Estimates from a network trained on simulations for possibly hypothetical materials:

| compound | space group | functional | vibrational free energy (1000 K) [meV/atom] |
|---|---|---|---|
| Ca2Zn3PbF12 | P1 | ML-r2SCAN | -322 |
| Ti2Nb10PN8 | R3m | ML-r2SCAN | -225 |
| NbVZn4Bi2O12 | P-1 | ML-r2SCAN+rVV10 | -260 |
| Y3Ho3Sc2S12 | P4_2/mcm | ML-r2SCAN+rVV10 | -353 |
| CdGa2Se4 | I-4 | ML-r2SCAN+rVV10 | -435 |
| La2Zn3Cu3 | P2_12_12 | ML-r2SCAN | -480 |
| CoBi2GaO6 | R3 | ML-r2SCAN | -250 |
| Ni3Se2 | R32 | ML-r2SCAN | -358 |
| Ta2(AsO4)3 | C2/c | ML-r2SCAN | -215 |
| MgB2C2 | Cmce | ML-r2SCAN | -41 |
| BiNiO3 | P2_1/c | ML-r2SCAN | -259 |
| Gd5Y3O12 | I2_12_12_1 | ML-r2SCAN | -254 |
| Au2CuInS4 | Cmc2_1 | ML-r2SCAN | -420 |
| ordered Ba0.75Sr0.25Pt2 | Ibam | ML-r2SCAN | -529 |
| Zn3MoS2O12 | P4mm | ML-r2SCAN | -195 |
| BaGe4O9 | P321 | ML-r2SCAN | -198 |
| ordered InFeTe0.5Se0.5S2 | P2_1 | ML-r2SCAN+rVV10 | -401 |
| Mg3Se2S | P3m1 | ML-r2SCAN+rVV10 | -350 |
| Sr4As2O | Cmce | ML-r2SCAN+rVV10 | -456 |
| Ba3Sb2Sn | P-62m | ML-r2SCAN+rVV10 | -570 |
| NaTl3H4O4 | P2_12_12_1 | ML-r2SCAN | -219 |
| Ga2SiS | I-42d | ML-r2SCAN | -336 |
| skutterudite RuSb3 | - | ML-r2SCAN | -428 |
| Na2ZnSi2P4 | P-4m2 | ML-r2SCAN | -317 |
| Rh3S | I-42m | ML-r2SCAN | -358 |
| Hf4Sc7Sn7Pd3S3 | Cmmm | ML-r2SCAN | -413 |
| Ni3Sc7O13F | R3c | ML-r2SCAN+U | -201 |
| Y2Ni2Ga7Ge | Amm2 | ML-r2SCAN | -414 |
| Zr2AgBrN2Cl2 | P-4m2 | ML-r2SCAN+rVV10 | -341 |
| Ho2Ru2O7 pyrochlore | - | ML-r2SCAN | -223 |
| MgAlSi | P-6m2 | ML-r2SCAN | -315 |
| NiIr | P4/mmm | ML-r2SCAN | -388 |